Estimates, from a fitted model

For each compound: ML-estimated energy gap [electron volts]; ML-estimated bulk modulus K [GPa]; ML-estimated volume per atom [Å³ per atom]; ML-estimated rigidity [GPa]
KFeGe3O8 [P-1, triclinic] is 3.10 60 14.53 27.5
Cs3Bi5Ag2Se10 is 0.70 37.1 30.8 16.8
Cs4Nb3Se14 is 1.56 15.0 32.7 7.9
Ti2N3 [R-3c] is 1.05 259 9.79 145
Sr6Ga6Cu2GeS18 is 2.68 51 23.0 24.2
K1.8Cu0.2GeSe3 is 1.87 18.5 30.1 9.5
V3Bi(MnO4)3 is 1.77 91 13.21 36.0
Ba5Fe4Se4S7 is 0.75 42.9 26.5 19.9
Sr0.25Ca0.75Ho2CuO5 is 2.42 139 12.79 69
Ba0.9Sr0.1Cd2P2 is 1.34 54 25.2 32.5
RuSe0.2S1.8 is 1.28 182 14.99 123
ErH2O2F is 6.62 87 9.48 41.3
Al0.06OZn0.94 is 3.40 143 11.93 45.6
Ni0.9Co0.1S2 is 0.53 87 15.51 53
Cd0.92Zn0.08P4 is 1.10 60 20.6 28.5
CsLuCdSe3 is 2.53 24.9 30.6 14.7